Surrogate-model predictions for known or invented materials (not calculations).

Ge1 Lu1 S3 Tl1 (P2<sub>1</sub>/m, No. 11) by ML-r2SCAN+rVV10 (remark: without LO-TO splitting) => highest zone-center phonon frequency 326 cm-1
Zr27TaIr2O17 (R3m), (21-31) surface by ML-DFT (PBEsol) => work function 3.4 eV
Ag1 In2 P1 Se2 (I-4m2, No. 119), Se-site N (N<sub>Se</sub>), in the growth limit that most favours this defect by ML-r2SCAN+rVV10 with HSE06 band edges (remark: further charges may be stable) => formation energy with Fermi level in mid gap 3.3 eV
indium(II) sulfide (I4/mcm, No. 140) by ML-r2SCAN meta-GGA => estimated band gap 0.3 eV
AlTl4Sb3Se4S4 (Amm2), neutral S vacancy, S-rich by ML-r2SCAN meta-GGA => formation energy 1.9 eV
C<sub>26</sub>H<sub>29</sub>NO<sub>6</sub> (P1, No. 1), (012) face by ML-r2SCAN meta-GGA => adsorption energy of OOH by r2SCAN 4.3 eV
Al1 Au1 Si2 Sn1 (Pm, No. 6), neutral Si vacancy defect (Vac<sub>Si</sub>), Si-rich regime by ML-r2SCAN meta-GGA => formation energy 1.1 eV
AcB2In (Fm-3m), (110) surface by ML-DFT (PBEsol) => work function 3.0 eV